Machine-learning estimates, not calculations

Q: What does ML-HSE06 hybrid DFT give for a pair made of an O-for-C substitution and a Mn interstitial defect in 4H-SiC (remark: shallow levels aren't counted)?
A: The transition level above valence band (+2/+1) is 1.11 eV.

Q: What does ML-predicted HSE06 hybrid DFT give for a pair made of an Al-for-Hf substitution and a Mg-for-Zr substitution in HfZrO<sub>4</sub> (Pc, monoclinic) (atomically ordered alloy) (remark: shallow levels aren't counted)?
A: The transition level above valence band (-1/-3) is 1.68 eV.

Q: What does estimated HSE06 hybrid DFT give for C on Hf's site next to Si on Hf's site in HfO2 (Pca21) (remark: shallow levels aren't counted)?
A: The transition level above valence band (+2/+1) is 0.83 eV.

Q: What does ML-predicted HSE06 hybrid DFT give for a pair made of a B-for-Ge substitution and a Zr-for-Ge substitution in rutile GeO<sub>2</sub> (P4<sub>2</sub>/mnm, tetragonal) (remark: shallow levels aren't counted)?
A: The transition level above valence band (+1/0) is 0.19 eV.